Estimates, from a fitted model

Columns: ML-estimated volume per atom [Å³ per atom]; ML-estimated bulk modulus [GPa]; ML-estimated hardness [gigapascals]
AgFe4O6F, 11.29, 160, 6.1
AsBrFN, 21.4, 11.6, 0.9
RbH3C2S3, 17.89, 10.7, 1.0
FeAg3SnSe5, 25.3, 43.9, 1.4
RbCa3V3O11, 14.94, 59, 4.6
Ba5Co4Sb6, 29.4, 41.9, 2.8
Sc2SeS0.97O0.03, 18.73, 101, 4.4
CrV, 12.64, 184, 4.9
CeBr4O12, 15.55, 26.8, 2.4
SrCdFeF7, 14.04, 59, 2.8
HfZr2F4, 14.92, 87, 7.4
NaAl3As2Se2, 24.1, 44.5, 3.4
AsCoO7Se2, 13.19, 53, 3.9
IrMo0.9Mn0.1, 14.60, 310, 7.4
Pd2Co, 13.71, 182, 1.8
K3Ta2CuSe12, 27.7, 19.7, 1.4
SbH6C4Br2N2O, 13.94, 11.2, 1.3
B7H13C2Cs2O13, 11.41, 19.1, 2.2
ErPK5AsO7, 17.56, 44.0, 2.7
CeGeRh3, 16.61, 149, 4.9
Ca7Tl3O2, 24.0, 51, 2.7
Pd3AuO, 13.95, 175, 2.5
MnGdAgSe3, 23.9, 53, 1.4
MgCuV2O7, 12.46, 76, 6.4